Q: What does ML-r²SCANh give for Co2Zr2O7 [#227] (remark: without LO-TO splitting)?
A: The highest-frequency Γ mode without LO–TO splitting is 774 cm^-1.

Task: estimate the ML-r²SCAN+rVV10 with HSE06 band edges result for Pt3Sn(111) on a BaO(110) substrate.
Answer: n-type SBH 1.2 eV

Task: estimate the ML-r²SCAN and HSE06 result for LaYGa2O6 [P-1].
Answer: static dielectric constant κ 16

Q: What does ML-HSE06 give for Sr3La3TmS2O7 [Cm] (remark: 4f levels left out)?
A: The predicted bandgap energy is 4.1 eV.

Q: What does ML-r²SCAN give for PbZnCdO4 [#91]?
A: The predicted bandgap energy is 0.5 eV.

Task: estimate the ML-r²SCAN result for La5Y3Te4PbAu3 [#164].
Answer: plasma frequency 2.1 eV

Q: What does an ML model of a dielectric-dependent hybrid+SOC give for the β-Al0.25In0.25Ga1.5O3/β-Ga1.75In0.25O3 heterojunction, (001) orientation, at the in-plane lattice constant of β-Al0.5Ga1.5O3 (remark: this method failed a lab check)?
A: The ΔE_c (β-In0.25Ga1.75O3 relative to β-Al0.25In0.25Ga1.5O3) is -0.2 eV.

Task: estimate the ML-r²SCAN+rVV10 result for KBaPrSeS2 [#63].
Answer: modulus of rigidity 20 GPa

Q: What does ML-r²SCAN+rVV10 give for amorphous La0.54Al0.31Zn0.15O1.425 (remark: a learned potential made the glass)?
A: The Young modulus is 87 GPa.

Q: What does ML-r²SCAN give for CoMnS3 (20-25) [#148]?
A: The work function is 5.7 eV.

Task: estimate the ML-r²SCAN result for Mg4IrPt3 [#123].
Answer: enthalpy of formation -0.8 eV/atom

Q: What does ML-HSE06+SOC give for GaAs0.9375P0.0625/In0.25Al0.75As0.375P0.625 on GaAs(001) (remark: this method failed a lab check)?
A: The ΔE_v (GaAs0.9375P0.0625 relative to In0.25Al0.75As0.375P0.625) is 0.7 eV.